Machine-learning estimates, not calculations

surrogate r2SCAN+rVV10 gives In(101) in contact with N-terminated Ti3AlN(111) (remark: this method has passed no lab check, and failed one on pairs that react) a work of separation (WoS) of 1.5 J m⁻². surrogate r2SCAN+rVV10 predicts that a GaO2H(100)/KH(100) stack has a work of interfacial separation of 0.5 J m⁻². surrogate r2SCAN+rVV10 gives a ZrRu(110)/ZnAl2O4(110) stack (remark: this method failed a lab check: work of separation) a work of interfacial separation of 2.3 J m⁻². surrogate r2SCAN+rVV10 gives a VP(10-10)/Ni2In3(10-10) stack a work of interfacial separation of 2.3 J m⁻². surrogate r2SCAN+rVV10 gives a TbHg(110)/K(110) stack a work of interfacial separation of 0.7 J m⁻². surrogate r2SCAN+rVV10 predicts that an InOF(011)/BiPO4(10-10) stack has a work of interfacial separation of 1.1 J m⁻². surrogate r2SCAN+rVV10 gives a TiSi2(111) (Fddd)/Ag(110) stack a work of interfacial separation of 1.9 J m⁻². surrogate r2SCAN+rVV10 gives a Ca(111)/LaCuOS(001) stack (remark: this method failed a lab check: work of separation) a work of interfacial separation of 2 J m⁻². surrogate r2SCAN+rVV10 predicts that a Ta3B2(100)/Ti5Si4(100) stack has a work of interfacial separation of 5.1 J m⁻². surrogate r2SCAN+rVV10 gives an In(110)/Zr3GeO8(001) stack (remark: this method failed a lab check: work of separation) a work of interfacial separation of 0.6 J m⁻². surrogate r2SCAN+rVV10 predicts that La(111) in contact with Mo2N(100) (remark: this method has passed no lab check, and failed one on pairs that react) has a work of separation (WoS) of 2.6 J m⁻². surrogate r2SCAN+rVV10 predicts that a Ca(111)/AlAs(100) stack (remark: this method failed a lab check: work of separation) has a work of interfacial separation of 1.9 J m⁻². surrogate r2SCAN+rVV10 gives a Zr2InN(0001)/Cu2ZnGeSe4(101) stack (remark: this method failed a lab check: work of separation) a work of interfacial separation of 3.3 J m⁻². surrogate r2SCAN+rVV10 gives a ThGe(100)/ThS2(001) stack (remark: this method failed a lab check: work of separation) a work of interfacial separation of 1.2 J m⁻². surrogate r2SCAN+rVV10 gives a Rh(111)/MgF2(100) stack (remark: this method failed a lab check: work of separation) a work of interfacial separation of 0.4 J m⁻². surrogate r2SCAN+rVV10 predicts that a Pb(100)/TiC(100) stack has a work of interfacial separation of 1.2 J m⁻². surrogate r2SCAN+rVV10 predicts that Cd(0001) in contact with MgCO3(10−14) (remark: this method failed a lab check: a work of adhesion's change between two substrates) has a work of separation (WoS) of 0.4 J m⁻². surrogate r2SCAN+rVV10 gives a Zn(0001)/TaB(111) stack a work of interfacial separation of 2.7 J m⁻². surrogate r2SCAN+rVV10 gives CuPd(110) in contact with NbSi2(0001) (remark: this method has passed no lab check, and failed one on pairs that react) a work of separation (WoS) of 4 J m⁻². surrogate r2SCAN+rVV10 predicts that a HfB2(10-11)/t-ZrO2(100) stack (remark: this method failed a lab check: work of separation) has a work of interfacial separation of 2 J m⁻². surrogate r2SCAN+rVV10 gives a LaRu2(110)/PdS2(001) stack (remark: this method failed a lab check: work of separation) a work of interfacial separation of 2 J m⁻². surrogate r2SCAN+rVV10 predicts that a ThNi2(10-11)/TiSi2(010) (Cmcm) stack has a work of interfacial separation of 3.7 J m⁻². surrogate r2SCAN+rVV10 gives a NiSb(0001)/Bi2O2Te(101) stack (remark: this method failed a lab check: work of separation) a work of interfacial separation of 1.7 J m⁻². surrogate r2SCAN+rVV10 gives a body-centered cubic W(111)/Na3Sb(0001) stack (remark: this method failed a lab check: work of separation) a work of interfacial separation of 1.3 J m⁻². surrogate r2SCAN+rVV10 predicts that a NiSi3P4(102)/polar orthorhombic ZrO2(100) stack has a work of interfacial separation of 1 J m⁻². surrogate r2SCAN+rVV10 predicts that Sb(0001) in contact with IrO2(101) (remark: this method has passed no lab check, and failed one on pairs that react) has a work of separation (WoS) of 1.1 J m⁻². surrogate r2SCAN+rVV10 predicts that an YGe3(010)/CaZn2P2(0001) stack (remark: this method failed a lab check: work of separation) has a work of interfacial separation of 1.4 J m⁻². surrogate r2SCAN+rVV10 predicts that a FeNi3(100)/FeS2(100) stack (remark: this method failed a lab check: work of separation) has a work of interfacial separation of 2.7 J m⁻². surrogate r2SCAN+rVV10 gives a ZrSi2(001)/GdGaO3(001) stack (remark: this method failed a lab check: work of separation) a work of interfacial separation of 1.5 J m⁻². surrogate r2SCAN+rVV10 predicts that Fm-3m SrO(100) on I4/mmm Bi2O2Te(101) has a work of interfacial separation of 0.8 J m⁻². surrogate r2SCAN+rVV10 predicts that a V3Si(100)/MgCN2(11-20) stack (remark: this method failed a lab check: work of separation) has a work of interfacial separation of 1.3 J m⁻². surrogate r2SCAN+rVV10 predicts that Sr(111) in contact with SrO(110) (remark: this method failed a lab check: a work of adhesion's change between two substrates) has a work of separation (WoS) of 1.1 J m⁻².